- hexagonal La2Fe3Ge [No. 194]: ML-r2SCAN meta-GGA F_vib(100 K) 20 meV per atom
- PbMn2F6 [C2/m]: ML-r2SCAN+U F_vib(100 K) 35 meV per atom
- orthorhombic Y2Zn [No. 62]: ML-r2SCAN+rVV10 F_vib(100 K) 16 meV per atom
- monoclinic Pd15In4Bi [No. 8]: ML-r2SCAN meta-GGA F_vib(100 K) 17 meV per atom
- tetragonal K2CuCdCl6 [No. 129]: ML-r2SCAN+U+rVV10 F_vib(100 K) 18 meV per atom
- rhombohedral MoRhF6 [No. 148]: ML-r2SCAN+U F_vib(100 K) 56 meV per atom
- monoclinic Ba3Y2Ge5Os3C2 [No. 12]: ML-r2SCAN meta-GGA F_vib(100 K) 31 meV per atom
- orthorhombic BaCaGe [No. 62]: ML-r2SCAN meta-GGA F_vib(100 K) 13 meV per atom
- tetragonal Cs2CaV4O12 [No. 123]: ML-r2SCAN meta-GGA F_vib(100 K) 64 meV per atom
- tetragonal ZrTiS [No. 129]: ML-r2SCAN meta-GGA F_vib(100 K) 40 meV per atom
- Y4ScNb3O16 [Cc]: ML-r2SCAN meta-GGA F_vib(100 K) 65 meV per atom
- orthorhombic Co2NiO3 [No. 59]: ML-r2SCAN+U F_vib(100 K) 58 meV per atom
- rhombohedral Si4Ag9Au2 [No. 166]: ML-r2SCAN+rVV10 F_vib(100 K) 17 meV per atom
- orthorhombic AgCuGa2Sn2S8 [No. 44]: ML-r2SCAN meta-GGA F_vib(100 K) 34 meV per atom
- CoAg2GaF8 [P2/m]: ML-r2SCAN meta-GGA F_vib(100 K) 41 meV per atom
- rhombohedral Ba4SrZr5O15 [No. 166]: ML-r2SCAN+U F_vib(100 K) 50 meV per atom
- orthorhombic Cs2WS4 [No. 62]: ML-r2SCAN+rVV10 F_vib(100 K) 22 meV per atom
- Cs2SrV4O12 [P4/mmm]: ML-r2SCAN meta-GGA F_vib(100 K) 63 meV per atom
- Sc2Al17 [R-3m]: ML-r2SCAN meta-GGA F_vib(100 K) 39 meV per atom
- monoclinic Bi2MgPdO6 [No. 14]: ML-r2SCAN meta-GGA F_vib(100 K) 57 meV per atom
- BaCa(TeS4)2 [R-3]: ML-r2SCAN meta-GGA F_vib(100 K) 27 meV per atom
- monoclinic BiNiVO5 [No. 14]: ML-r2SCAN meta-GGA F_vib(100 K) 65 meV per atom
- tetragonal SrRu2Ge2 [No. 139]: ML-r2SCAN meta-GGA F_vib(100 K) 28 meV per atom
- NaCaPdH3 [P63/mmc]: ML-r2SCAN meta-GGA F_vib(100 K) 87 meV per atom
- hexagonal Ba4Mn5 [No. 194]: ML-r2SCAN meta-GGA F_vib(100 K) 8 meV per atom
- orthorhombic CaZnF4 [No. 36]: ML-r2SCAN meta-GGA F_vib(100 K) 44 meV per atom
- hexagonal ZrMoRu6 [No. 187]: ML-r2SCAN meta-GGA F_vib(100 K) 28 meV per atom
- Sr3CaPtO6 [R-3c]: ML-r2SCAN meta-GGA F_vib(100 K) 53 meV per atom
- hexagonal HgSc2S4 [No. 187]: ML-r2SCAN meta-GGA F_vib(100 K) 34 meV per atom
- Al19In2Ga [C2]: ML-r2SCAN meta-GGA F_vib(100 K) 34 meV per atom
- monoclinic MnNbSe4 [No. 12]: ML-r2SCAN+rVV10 F_vib(100 K) 22 meV per atom
- cubic Cd4Zn3Si3O12S [No. 218]: ML-r2SCAN meta-GGA F_vib(100 K) 69 meV per atom